ML estimates for materials that may not exist:

ML-r2SCAN+U run on monoclinic FeZnCa2Ge4O12 [C2] finished: formation energy per atom = -2.21 eV atom⁻¹
ML-DFT (r2SCAN) run on rhombohedral W8Zr3Hf [R3m] finished: plasma energy ħω_p = 4.62 eV
ML-DFT (r2SCAN) run on Sm4EuNi3C [Cmcm] finished: plasma energy ħω_p = 1.87 eV
ML-DFT (r2SCAN) run on orthorhombic Cd6Cu5 [Immm], (001)-oriented surface finished: vacuum work function = 4.12 eV
ML-r2SCAN+D3 run on non-crystalline As5Ga22Ge33S40 (remark: a learned potential made the glass) finished: E_form = -0.30 eV atom⁻¹
ML-DFT (r2SCAN) run on monoclinic ScBiK2Se4 [P2/m] finished: effective hole mass = 0.71 m_0
ML-r2SCAN with HSE06's shift run on non-crystalline Al2O3-TiO2-La2O3 (41.3 mol% TiO2 and 17.5 mol% La2O3, balance Al2O3) (remark: a learned potential made the glass; this method failed a lab check) finished: estimated band gap energy by the Tauc method = 4.57 eV
ML-DFT (r2SCAN) run on tetragonal Hf3ScC4 [I4/m] finished: elastic shear modulus = 160 GPa
ML-DFT (r2SCAN) run on non-crystalline GeO2-Al2O3 (25.8 mol% Al2O3, balance GeO2) (remark: a learned potential made the glass) finished: E_form = -2.48 eV atom⁻¹
ML-DFT (r2SCAN) run on a-Co91P9 (remark: a learned potential made the glass) finished: E_form = 0.02 eV atom⁻¹
ML-hybrid DFT (HSE06) run on NaF [Pm-3m] finished: estimated E_gap = 8.44 eV
ML-hybrid DFT (HSE06) run on triclinic GaPt2Se5F [P-1] finished: ε∞ = 10.0